Estimated by a model fitted to DFT

hexagonal lanthanum(0001)/cubic gallium nitride (100) interface by ML-estimated r2SCAN+rVV10 (remark: this method failed a lab check: work of separation) => work of separation 3.86 J/m2
diplatinum silicide (100)/cadmium tin arsenide (100) interface by ML-estimated r2SCAN+rVV10 (remark: this method failed a lab check: work of separation) => work of separation 1.7 J/m2
magnesium selenide (100)/barium tungstate (112) interface by ML-estimated r2SCAN+rVV10 => work of separation 0.73 J/m2
copper(001) on top of Zr-terminated strontium zirconate (101) by ML-estimated r2SCAN+rVV10 (remark: this method failed a lab check: a work of adhesion's change between two substrates) => work of separation 1.32 J/m2
tetragonal molybdenum dioxide (001)/sodium(111) interface by ML-estimated r2SCAN+rVV10 => work of separation 1.36 J/m2
indium monotelluride (110)/PtSn2(110) interface by ML-estimated r2SCAN+rVV10 => work of separation 1.05 J/m2
Fm-3m PtIn2(110) on P4/mcc NbTe4(100) by ML-estimated r2SCAN+rVV10 => work of separation 0.89 J/m2
tin(100) on top of nickel germanide (210) by ML-estimated r2SCAN+rVV10 (remark: this method has passed no lab check, and failed one on pairs that react) => work of separation 1.75 J/m2